Machine-learning estimates, not calculations

{"compound": "α-quartz GeO2", "system": "Bi_i diffusion, +1 charge state", "method": "ML-DFT (r2SCAN)", "migration barrier [eV]": 0.89}